Task: estimate the ML-r2SCAN result for BaFe2ON2 (space group Pmmn).
Answer: G-modulus 45.7 GPa

Q: What does ML-r2SCAN give for C15H13ClO5 (space group P-1)?
A: The effective mass of electrons is 8.1 m0.

Task: estimate the ML-r2SCAN+rVV10 result for V₄Tl₂AlMn₈S₂₄ (space group No. 173).
Answer: heat of formation -0.91 eV/atom

Q: What does ML-r2SCAN+rVV10, averaged at 300 K give for ZnSr₂S₃ (space group No. 9)?
A: The average hole effective mass is 1.28 m0.

Task: estimate the ML-r2SCAN result for RhSrNaH₆ (space group No. 216) (remark: without LO-TO splitting).
Answer: ω_max(Γ) 1950 cm-1

Q: What does ML-r2SCAN+rVV10 with HSE06 band edges give for the monolayer tungsten diselenide/rhenium(0001) interface (remark: this method failed a lab check)?
A: The n-type Schottky barrier is 0.68 eV.

Task: estimate the ML-PBEsol result for a (1 0 1) slab of Hf₂KN₃ (space group No. 139).
Answer: ionization energy 3.03 eV

Task: estimate the ML-r2SCAN result for a (1 0 1) slab of NaBaSF (space group No. 129) (from the bulk band edges).
Answer: ionization energy 4.41 eV

Task: estimate the ML-r2SCAN+U result for SrMnP2O7 (space group P-1).
Answer: G-modulus 36.3 GPa

Q: What does ML-r2SCAN+rVV10 give for NbCu₃Se₃S (space group No. 160)?
A: The valence-band hole effective mass is 0.78 m0.

Task: estimate the ML-HSE06 result for Li2Sn(OH)6 (space group P21/c).
Answer: εs 6.42

Task: estimate the ML-r2SCAN result for MoTaFeO₆ (space group No. 102).
Answer: εs 53.3

Task: estimate the ML-HSE06 with spin–orbit coupling result for In₀.₂₅Ga₀.₇₅As₀.₃₁₂₅Sb₀.₆₈₇₅/AlₓGa₁₋ₓSb (x = 0.875), coherently strained to (001)-oriented InAs (remark: this method failed a lab check).
Answer: ΔEc (Al₀.₈₇₅Ga₀.₁₂₅Sb relative to In₀.₂₅Ga₀.₇₅As₀.₃₁₂₅Sb₀.₆₈₇₅) 0.79 eV

Q: What does ML-r2SCAN with HSE06 band edges give for the point defect B_Sc in Sc₂Se₃ (space group No. 70) (under the most favorable growth conditions for the defect) (remark: further charges may be stable)?
A: The ΔHf (EF = E_VBM + Eg/2) is 1.68 eV.

Task: estimate the ML-r2SCAN result for a (1 0 0) slab of YGd₂H₃O₃ (space group No. 44).
Answer: ionization energy 5.08 eV

Q: What does ML-r2SCAN give for CaMg₂FeH₁₂Ru₂ (space group No. 83)?
A: The effective mass of electrons is 1.13 m0.

Task: estimate the ML-r2SCAN result for Mo alloyed with Cl (T = 400 K).
Answer: grain boundary segregation free energy -2.27 eV

Task: estimate the ML-r2SCAN+U result for a neutral O vacancy in Nd2NiMnO6 (space group C2/m) (O-rich).
Answer: E_form 4.05 eV

Q: What does ML-r2SCAN give for Fe–Y–Si glass (75 at.% Fe, 8 at.% Y and 17 at.% Si) (remark: a learned potential made the glass; the modulus is about 15% above a fully relaxed glass's)?
A: The Young's modulus (Y) is 129 GPa.

Q: What does ML-HSE06 give for Sc₂Si₂O₇ (space group No. 2)?
A: The predicted bandgap energy is 6.22 eV.

Task: estimate the ML-r2SCAN+rVV10 result for bilayer BiS₂ (remark: this method failed a lab check).
Answer: energy per unit area required to separate the layers 0.374 J/m2

Task: estimate the ML-r2SCAN result for Fe–Y–B glass (58 at.% Fe, 22 at.% Y and 20 at.% B) (remark: a learned potential made the glass).
Answer: mass density ρm 6.06 g/cm^3

Task: estimate the ML-r2SCAN result for Nd₄CaGe₃O₁₃ (space group No. 173) (temperature: 300).
Answer: directionally averaged lattice thermal conductivity κl at room temperature for a monoisotopic composition (Peierls–Boltzmann equation, r2SCAN) 1.38 W/(m·K)

Q: What does ML-r2SCAN with HSE06's shift give for amorphous Bi–Hf–Se (45 at.% Bi, 32 at.% Hf and 23 at.% Se) (remark: a learned potential made the glass; this method failed a lab check)?
A: The predicted Tauc optical gap is 1.40 eV.

Q: What does ML-r2SCAN give for Bi₂Cu₂SrCe (space group No. 164)?
A: The r2SCAN plasma frequency is 1.22 eV.

Q: What does ML-HSE06 give for a (1 1 0) slab of Be₄TeS₇ (space group No. 216) (from the bulk band edges)?
A: The ionization energy is 6.70 eV.

Task: estimate the ML-r2SCAN+rVV10 result for amorphous Sb22Te42S36 (remark: a learned potential made the glass).
Answer: Young's modulus (Y) 20.0 GPa

Task: estimate the ML-HSE06 result for Cu₂PtNi (space group No. 25).
Answer: predicted bandgap energy 0.00 eV

Q: What does ML-r2SCAN give for Cu2Ni3Pd3Au8 (space group Pmm2)?
A: The G-modulus is 39.9 GPa.

Q: What does ML-r2SCAN+rVV10 give for amorphous Ge34P8Te48Se10 (remark: a learned potential made the glass)?
A: The mass density ρm is 5.11 g/cm^3.

Task: estimate the ML-HSE06 result for Sr₂₄Sb₇B₈O₂₄P (space group No. 164).
Answer: predicted bandgap energy 2.60 eV

Q: What does ML-r2SCAN+rVV10 give for Al2CS (space group Pna21)?
A: The valence-band hole effective mass is 1.29 m0.